Machine-learning estimates, not calculations

* film of TaGe2 (10-10) (P6222) on Nb2Se3 (10-1) (P21/m): ML-r²SCAN+rVV10 work of separation 1.45 J/m²
* I4/mmm Ba3In2O6(001) on P-42m AgIn5Se8(001): ML-r²SCAN+rVV10 work of separation 0.46 J/m²
* film of Nd2O2S (0001) (P-3m1) on ZnO (10-10) (P63mc): ML-r²SCAN+rVV10 work of separation 1.18 J/m²
* film of W2C (010) (Pbcn) on YAlO3 (001) (Pnma): ML-r²SCAN+rVV10 (remark: this method failed a lab check: work of separation) work of separation 2.5 J/m²